Surrogate-model predictions for known or invented materials (not calculations).

RbCsMg2Sb2 (P4mm) / ML-r2SCAN+rVV10 shifted to the HSE06 gap / optical absorption coefficient for vertical transitions at a wavelength of 589 nm 2 per μm
Fe2K2Cl7 (C2/m, No. 12) / ML-r2SCAN+U+rVV10 / ρ 2.3 g/cm3